Calculated results with some random noise added

[approximate HSE06 hybrid DFT] Si-I, H interstitial defect neighboring Sn at a substitutional site (H_{i}–Sn_{Si}): association energy (positive means attraction) for neutral defects = 0.15 eV
[approximate HSE06 hybrid DFT] o-HfO2 (No. 29), O vacancy (V_{O}): (1-/0) thermodynamic transition level above the valence band edge = 5.64 eV
[approximate HSE06 hybrid DFT] 4H-SiC, H interstitial defect neighboring a C vacancy (H_{i}–V_{C}): association energy (positive means attraction) for neutral defects = 3.3 eV
[approximate HSE06 hybrid DFT] α-Al2O3 (No. 167), Al vacancy neighboring O-site Cl (V_{Al}–Cl_{O}) (remark: Cl_O–v_Al(+3) can rearrange into a lower defect; Cl_O–v_Al(+2) can rearrange into a lower defect; Cl_O–v_Al can rearrange into a lower defect): (2+/3+) thermodynamic transition level above the valence band edge = 0.82 eV